Estimates for ideal, clean interfaces

hexagonal LaZn$_{5}$(10$\bar{1}$0) on cubic Co$_{2}$MnGe(111)
functional: estimated r2SCAN+rVV10
work of separation: 3.73 J/m²

cubic PrCd(100) on trigonal CaI$_{2}$(0001)
functional: estimated r2SCAN+rVV10
remark: this method failed a lab check: work of separation
work of separation: 0.32 J/m²

hexagonal LaCu$_{2}$(10$\bar{1}$1) on trigonal SrMg$_{2}$Sb$_{2}$(0001)
functional: estimated r2SCAN+rVV10
remark: this method failed a lab check: work of separation
work of separation: 1.43 J/m²

Pnnm Zr2Se(010) on R-3m KLaO2(0001)
functional: estimated r2SCAN+rVV10
remark: this method failed a lab check: work of separation
work of separation: 0.45 J/m²

orthorhombic W$_{2}$C(111) on tetragonal K$_{2}$PdCl$_{4}$(001)
functional: estimated r2SCAN+rVV10
remark: this method failed a lab check: work of separation
work of separation: 1.88 J/m²

cubic CsF(100) on cubic AlP(110)
functional: estimated r2SCAN+rVV10
work of separation: 0.32 J/m²

hexagonal Zr$_{5}$Ge$_{3}$(0001) on rhombohedral Ba$_{2}$PCl(0001)
functional: estimated r2SCAN+rVV10
remark: this method failed a lab check: work of separation
work of separation: 0.97 J/m²

cubic Cr(110) on tetragonal BaTiO$_{3}$(100)
functional: estimated r2SCAN+rVV10
remark: this method failed a lab check: work of separation
work of separation: 2.45 J/m²

hexagonal NbSi$_{2}$(0001) on rhombohedral NaBiO$_{3}$(0001)
functional: estimated r2SCAN+rVV10
remark: this method failed a lab check: work of separation
work of separation: 4.47 J/m²

I41/amd Mo2N(101) on Fm-3m Pb(100)
functional: estimated r2SCAN+rVV10
work of separation: 2.48 J/m²

tetragonal Mo$_{2}$N(001) on orthorhombic TcP$_{3}$(100)
functional: estimated r2SCAN+rVV10
remark: this method failed a lab check: work of separation
work of separation: 2.72 J/m²

Cmcm Pd3S(001) on I4/mmm Rb2CaH4(001)
functional: estimated r2SCAN+rVV10
remark: this method failed a lab check: work of separation
work of separation: 1.35 J/m²

tetragonal TaO$_{2}$(110) on cubic Co(100)
functional: estimated r2SCAN+rVV10
work of separation: 1.98 J/m²

hexagonal NbGe$_{2}$(0001) on trigonal Ho$_{2}$O$_{2}$Se(0001)
functional: estimated r2SCAN+rVV10
remark: this method failed a lab check: work of separation
work of separation: 1.27 J/m²

cubic LaH$_{2}$(110) on tetragonal BaSrTi$_{2}$O$_{6}$(100) [perovskite (110)]
functional: estimated r2SCAN+rVV10
remark: this method failed a lab check: work of separation
work of separation: 1.94 J/m²

P-3m1 Ni2In3(10-10) on I4/m Ga2Te5(100)
functional: estimated r2SCAN+rVV10
remark: this method failed a lab check: work of separation
work of separation: 1.12 J/m²